Estimated by a model fitted to DFT

{"formula": "diamond cubic Si", "sg": "Fd-3m", "case": "Cr_i-Cr_i pair", "xc": "estimated HSE06", "neutral binding energy [eV]": 0.98}
{"formula": "beta-Ga2O3", "sg": "C2/m", "case": "nearest-neighbor pair of a Na atom occupying a Ga site and a Fe atom occupying a Ga site", "xc": "ML-HSE06", "binding energy (attraction positive) for Fe_Ga(+1) + Na_Ga(+1) → Fe_Ga–Na_Ga(+2) [eV]": 0.2}
{"formula": "polar orthorhombic HfO2", "sg": "Pca21", "case": "one Li atom in an interstitial position as a nearest neighbour of a single As atom replacing O", "xc": "ML-estimated HSE06", "remark": "shallow levels aren't counted", "+6/+4 level relative to the VBM [eV]": 1.5}
{"formula": "bixbyite In2O3", "sg": "Ia-3", "case": "nearest-neighbor pair of zinc on the indium site and an iodine atom occupying an oxygen site", "xc": "estimated HSE06", "binding energy (positive if they attract) (I_O(+1) + Zn_In(-1) → I_O–Zn_In(0)) [eV]": 1.25}
{"formula": "beta-SiC", "case": "nearest-neighbour configuration of one I atom in place of a host Si atom and one C atom in place of a host Si atom", "xc": "surrogate HSE06", "pair binding energy for a Fermi level at mid-gap [eV]": 0.53}
{"formula": "monoclinic ZrO2", "case": "W at a site normally held by Zr immediately neighbouring a single Cl interstitial", "xc": "surrogate HSE06", "remark": "shallow levels aren't counted", "-2/-3 level, VBM-referenced [eV]": 5.16}
{"formula": "α-Al2O3", "case": "first-neighbour pair formed by the Y-on-Al substitution and the Fe_Al substitutional defect", "xc": "surrogate HSE06", "charge-conserving binding energy for Fe_Al(-1) + Y_Al(0) → Fe_Al–Y_Al(-1) [eV]": 0.23}
{"formula": "cubic BN", "case": "Re on B's site next to Se on N's site", "xc": "estimated HSE06", "binding energy (positive if they attract) (Re_B(+1) + Se_N(+1) → Re_B–Se_N(+2)) [eV]": -0.69}
{"formula": "2H-MoS2", "sg": "P63/mmc", "case": "nearest-neighbour configuration of substitutional Re on the Mo site and the Hf_Mo substitutional defect", "xc": "surrogate HSE06", "remark": "shallow levels aren't counted", "ε(0/-1) referenced to the valence band edge [eV]": 0.2}
{"formula": "InP", "sg": "F-43m", "case": "Na migration by the vacancy mechanism, zinc-blende, on In's site, paired with a vacancy of In, charge -5", "xc": "surrogate r2SCAN", "migration energy [eV]": 1.73}
{"formula": "low quartz (SiO2)", "case": "N at an O site next to a Fe atom at an interstitial site", "xc": "ML-HSE06", "remark": "shallow levels aren't counted", "thermodynamic charge transition level (+2/+1) from the valence band [eV]": 0.59}
{"formula": "3C-GaP", "case": "complex of silver in place of one gallium atom and carbon on the phosphorus site", "xc": "ML-predicted HSE06", "binding energy (positive if they attract) (between neutral defects) [eV]": 0.31}
{"formula": "wurtzite GaN", "case": "complex of a Si_N substitution and a vacancy on the N site", "xc": "surrogate HSE06", "binding energy (positive if they attract) (between neutral defects) [eV]": 2.62}
{"formula": "quartz-type GeO2", "case": "nearest-neighbor pair of a Li_i interstitial and a V_Ge vacancy", "xc": "estimated HSE06", "remark": "shallow levels aren't counted", "ε(+1/0) − E_V [eV]": 2.08}
{"formula": "2H-WSe2", "sg": "P63/mmc", "case": "Ba_W substitutional defect paired with P at a site normally held by Se at nearest-neighbour distance", "xc": "ML-HSE06", "binding energy (attraction positive) for Ba_W(-1) + P_Se(-1) → Ba_W–P_Se(-2) [eV]": -0.03}
{"formula": "SiGe, ordered as zinc blende (the real alloy is random)", "case": "Ge on Si's site next to interstitial Ge", "xc": "ML-HSE06", "remark": "shallow levels aren't counted", "+2/0 ionization level above the VBM [eV]": 0.45}
{"formula": "In0.5Ga0.5As, with In and Ga in alternate (001) planes (the real alloy is mostly random)", "case": "O on As's site next to P on In's site", "xc": "ML-predicted HSE06", "binding energy (positive if they attract) (Fermi level at the conduction band's bottom) [eV]": 1.02}
{"formula": "C", "sg": "Fd-3m", "case": "interstitial C next to interstitial Cu", "xc": "surrogate HSE06", "binding energy (positive if they attract) (Fermi level at the valence band's top) [eV]": 1.11}